| Crystal | Symmetry | Case | Method | Remark | (+/0) charge transition level above the VBM [eV] |
|---|---|---|---|---|---|
| Cu2CdGeTe3S | Cm | Sm on Cd's site | ML-r2SCAN+rVV10 with HSE06 band edges | further charges may be stable; 4f levels left out | 0.7 |
| AlV3Fe2WO12 | I-4 | interstitial O | ML-DD-RSH-CAM | further charges may be stable | 1.2 |
| L-Mg2NF | - | tantalum substituting for magnesium (TaMg) | ML-hybrid DFT (HSE06) | further charges may be stable | 3.3 |
| LiNbO3 | R3c | Zn on Li's site | ML-r2SCAN with HSE06 band edges | further charges may be stable | 4.4 |